# Properties predicted by machine learning for possibly hypothetical materials

According to ML-r2SCAN+rVV10 with HSE06 band edges, an arsenic dopant on a sulfur site in monoclinic Sb2S3 (C2/m) (in the growth regime where the defect forms most readily) (remark: further charges may be stable) has a defect formation enthalpy with the Fermi energy at midgap of 0.70 eV.
At the ML-r2SCAN+rVV10 with HSE06 band edges level, Zn vacancy in Cd3ZnTe4 (I-42m) (in the growth that favours it most) (remark: further charges may be stable) shows a defect formation enthalpy with the Fermi energy at midgap of 0.90 eV.
At the ML-r2SCAN+rVV10 with HSE06 band edges level, F on S's site in Cu2WS4 (I-42m) (in the growth that favours it most) (remark: further charges may be stable) shows a defect formation enthalpy with the Fermi energy at midgap of 1.95 eV.
At the ML-r2SCAN+rVV10 with HSE06 band edges level, Al on Mg's site in MgGeSb2 (I-42d) (in the growth that favours it most) (remark: further charges may be stable) shows a defect formation enthalpy with the Fermi energy at midgap of 0.52 eV.
At the ML-r2SCAN with HSE06 band edges level, P on B's site in Cd3(BO3)P (P63/mmc) (in the growth that favours it most) (remark: further charges may be stable) shows a defect formation enthalpy with the Fermi energy at midgap of 1.69 eV.
According to ML-r2SCAN+rVV10 with HSE06 band edges, a selenium-on-titanium antisite defect in monoclinic Cs4TiV2Ag6Se6S6 (C2/m) (in the growth regime where the defect forms most readily) (remark: further charges may be stable) has a defect formation enthalpy with the Fermi energy at midgap of 1.20 eV.
At the ML-r2SCAN+rVV10 with HSE06 band edges level, a fluorine dopant on a tellurium site in monoclinic InSiTe3 (C2/m) (in the growth regime where the defect forms most readily) (remark: further charges may be stable) shows a defect formation enthalpy with the Fermi energy at midgap of 0.86 eV.
According to ML-r2SCAN with HSE06 band edges, a germanium vacancy defect in monoclinic TlGeSe3 (P21/c) (in the growth regime where the defect forms most readily) (remark: further charges may be stable) has a defect formation enthalpy with the Fermi energy at midgap of 1.01 eV.
According to ML-r2SCAN with HSE06 band edges, an oxygen dopant on a phosphorus site in monoclinic Sr3P14 (P21/c) (in the growth regime where the defect forms most readily) (remark: further charges may be stable) has a defect formation enthalpy with the Fermi energy at midgap of 2.19 eV.
According to ML-r2SCAN with HSE06 band edges, the hydrogen interstitial in monoclinic SiS2 (P21/c) (in the growth regime where the defect forms most readily) (remark: further charges may be stable) has a defect formation enthalpy with the Fermi energy at midgap of 1.68 eV.
At the ML-r2SCAN with HSE06 band edges level, a fluorine-on-niobium antisite defect in rhombohedral CsNbF6 (R-3) (in the growth regime where the defect forms most readily) (remark: further charges may be stable) shows a defect formation enthalpy with the Fermi energy at midgap of 3.68 eV.
At the ML-r2SCAN with HSE06 band edges level, the mercury interstitial in orthorhombic InGa2N3 (Cmc21) (in the growth regime where the defect forms most readily) (remark: further charges may be stable) shows a defect formation enthalpy with the Fermi energy at midgap of 4.74 eV.
At the ML-r2SCAN with HSE06 band edges level, a palladium-on-platinum antisite defect in rhombohedral Rb2Pd3PtO6 (R-3m) (in the growth regime where the defect forms most readily) (remark: further charges may be stable) shows a defect formation enthalpy with the Fermi energy at midgap of 0.12 eV.
At the ML-r2SCAN+rVV10 with HSE06 band edges level, a fluorine dopant on a sulfur site in monoclinic BS2 (P21/c) (in the growth regime where the defect forms most readily) (remark: further charges may be stable) shows a defect formation enthalpy with the Fermi energy at midgap of 1.60 eV.
According to an ML model of the study of a defect (r2SCAN+rVV10, against HSE06's band edges), an aluminum dopant on a titanium site in monoclinic Pb2Ti3O8 (C2/m) (remark: further charges may be stable) has a defect formation enthalpy at mid-gap E_F under the growth conditions most favourable to the defect of -0.21 eV.
According to ML-r2SCAN+rVV10 with HSE06 band edges, an oxygen vacancy defect in monoclinic LaBi3O6 (P21/m) (in the growth regime where the defect forms most readily) (remark: further charges may be stable) has a defect formation enthalpy with the Fermi energy at midgap of 0.24 eV.
At the ML model of the study of a defect (r2SCAN, against HSE06's band edges) level, interstitial H in ZnO (Fm-3m) (remark: further charges may be stable) shows a defect formation enthalpy at mid-gap E_F under the growth conditions most favourable to the defect of 0.83 eV.
At the ML-r2SCAN with HSE06 band edges level, a nitrogen-on-hydrogen antisite defect in monoclinic C12H15N7O2 (P21/m) (in the growth regime where the defect forms most readily) (remark: further charges may be stable) shows a defect formation enthalpy with the Fermi energy at midgap of 0.61 eV.
At the ML-r2SCAN with HSE06 band edges level, an oxygen vacancy defect in alpha-Li3BO3 (in the growth regime where the defect forms most readily) (remark: further charges may be stable) shows a defect formation enthalpy with the Fermi energy at midgap of 1.64 eV.
According to an ML model of the study of a defect (r2SCAN, against HSE06's band edges), interstitial H in AlTaO4 (C2/m) (remark: further charges may be stable) has a defect formation enthalpy at mid-gap E_F under the growth conditions most favourable to the defect of 0.45 eV.
According to ML-r2SCAN with HSE06 band edges, a tellurium dopant on an antimony site in orthorhombic CuNiSbS3 (P212121) (in the growth regime where the defect forms most readily) (remark: further charges may be stable) has a defect formation enthalpy with the Fermi energy at midgap of 1.09 eV.
According to ML-r2SCAN+rVV10 with HSE06 band edges, an indium vacancy defect in monoclinic AgZnInSe3 (Cm) (in the growth regime where the defect forms most readily) (remark: further charges may be stable) has a defect formation enthalpy with the Fermi energy at midgap of 1.81 eV.
At the ML model of the study of a defect (r2SCAN, against HSE06's band edges) level, a carbon dopant on an oxygen site in orthorhombic Cd2BeO3 (Cmc21) (remark: further charges may be stable) shows a defect formation enthalpy at mid-gap E_F under the growth conditions most favourable to the defect of 4.16 eV.
According to an ML model of the study of a defect (r2SCAN+rVV10, against HSE06's band edges), a nitrogen dopant on an oxygen site in orthorhombic GaOCl (Pca21) (remark: further charges may be stable) has a defect formation enthalpy at mid-gap E_F under the growth conditions most favourable to the defect of 1.88 eV.